Estimated by a model fitted to DFT

- film of YN (100) on SrTiO₃ (100): ML-r²SCAN+rVV10 work of separation 1.43 J/m2
- Fm-3m Ir(111) on I41/a SrMoO4(101): ML-r²SCAN+rVV10 (remark: this method failed a lab check: work of separation) work of separation 0.73 J/m2
- P4/mmm BaNb7O9(001) on Pm-3m BaMoO3(111): ML-r²SCAN+rVV10 work of separation 1.76 J/m2
- P4/mmm CoPt(100) on Ccce AuSn4(001): ML-r²SCAN+rVV10 work of separation 3.05 J/m2
- film of cubic TaN (100) on V₃Sb (100): ML-r²SCAN+rVV10 work of separation 3.08 J/m2
- P63/mmc Pr(0001) on Im-3m K(110): ML-r²SCAN+rVV10 work of separation 0.59 J/m2
- Pd (001)/IrSi (011) interface: ML-r²SCAN+rVV10 (remark: this method has passed no lab check, and failed one on pairs that react) work of separation 3.74 J/m2
- film of Cu₃Al (100) on Fe₃Si (110): ML-r²SCAN+rVV10 work of separation 3.3 J/m2